Estimated by a model fitted to DFT

Compound & Functional & Work of separation [J/m^2] \\
\hline
Im-3m Mo(110) on Im-3m Ir3Ge7(110) & estimated r2SCAN+rVV10 & 3.84 \\
Fd-3m Ti2C(110) on I41md NbAs(001) & estimated r2SCAN+rVV10 & 3.74 \\